the Ga0.4375In0.5625As–Al0.0625In0.9375As heterointerface on a (001) InP substrate was studied in ML-HSE06 + spin-orbit coupling (remark: this method failed a lab check), where its electron barrier from the first layer into the second equals -0.1 eV.
The (21-32) surface of Rh2La (space group P6/mmm) was studied in ML-r2SCAN meta-GGA, where its work function equals 3.3 eV.
Within ML-r²SCAN+rVV10, SnAsO4I (space group Cmmm) is found to have a bulk modulus of 52 GPa.
Co2CdBa3O6 (space group Pnma) was studied in ML-r²SCAN+U, where its hole mass equals 8 m_e.
the MoP(10-10)/Mg2Si(111) interface was studied in ML-r²SCAN+rVV10 (remark: this method failed a lab check), where its work of separation equals 1.2 J/m².
FNbZn17 (space group R3m) was studied in ML-r2SCAN meta-GGA, where its formation energy equals -0.2 eV per atom.
Within ML-r2SCAN meta-GGA, the (110) surface of ZnCoZr3 (space group P4mm) is found to have a surface energy of 1.8 J/m².
Mg3Ta2Si3 (space group P63/mcm) was studied in ML-r2SCAN meta-GGA, where its bulk modulus equals 113 GPa.
the MgS0.6875Se0.1875Te0.125–Al0.375In0.625P heterointerface on a (001) InP substrate was studied in ML-HSE06 + spin-orbit coupling (remark: this method failed a lab check), where its electron barrier from the first layer into the second equals -0.3 eV.
a-Sn0.57Hf0.21In0.13Zn0.09O1.85 was studied in ML-r2SCAN meta-GGA (remark: a learned potential made the glass), where its static dielectric constant equals 16.
amorphous scandium aluminum silicon oxynitride (Al/(Sc+Al+Si) = 0.29, Si/(Sc+Al+Si) = 0.2, N/(N+O) = 0.21) was studied in ML-r2SCAN meta-GGA (remark: a learned potential made the glass), where its formation energy equals -2.9 eV/atom.
Within ML-r2SCAN meta-GGA, Mo3Be on amorphous SiO2 (remark: a learned potential made the glass; this method failed a lab check) is found to have an effective work function of 4.1 eV.
Within ML-r2SCAN meta-GGA, NbInS2 (space group P-6m2) is found to have a plasma frequency of 3.3 eV.
Within ML-r²SCAN with HSE06 band edges, Ge on Si's site in BeSiAsP (space group Cc) (in the growth that favours it most) (remark: further charges may be stable) is found to have a formation energy with Fermi level in mid gap of 0.1 eV.
Within ML-HSE06 hybrid DFT, IrSnCrSrO6 (space group Cm) is found to have a predicted band gap of 2.3 eV.
Within ML-r2SCAN meta-GGA, ZnSc6AcCa6IO21 (space group P312) is found to have a static dielectric constant of 21.
Within ML-r2SCAN meta-GGA, Ga3CoSr2 (space group P6_3/mmc) is found to have a bulk modulus of 51 GPa.
Within ML-r2SCAN meta-GGA, the (001) surface of Ca3Ce2HfAsP7 (space group Pmm2) is found to have a surface energy of 0.6 J/m².
crystalline CdNb/a-ZrO2 was studied in ML-r2SCAN meta-GGA (remark: a learned potential made the glass), where its unrelaxed work of separation equals 2.2 J/m².
Within ML-r2SCAN meta-GGA, Bi2Ba4S (space group I4/mmm) is found to have a mean electron effective mass of 0.25 electron masses.
Within ML-HSE06 hybrid DFT, GaLiSiO4 (space group Pna2_1) is found to have a predicted band gap of 6.2 eV.
In0.375Ga0.625As0.3125Sb0.6875/AlSb on InP(001) was studied in ML-HSE06 + spin-orbit coupling (remark: this method failed a lab check), where its electron barrier from the first layer into the second equals 0.4 eV.
Within ML-HSE06 hybrid DFT, Y2ZnSe4 (space group Cmcm) is found to have a predicted band gap of 2.1 eV.
ThScN4 (space group F-43m) was studied in ML-r2SCAN meta-GGA, where its formation energy equals -1.1 eV per atom.